IrO2 in contact with Si(001)
functional: ML-r2SCAN with HSE06 band edges
remark: this method failed a lab check
barrier height Φ_Bn: 0.6 eV

PdSi2O5 in Pnma
functional: ML-hybrid DFT (HSE06)
E_f: -2.2 eV per atom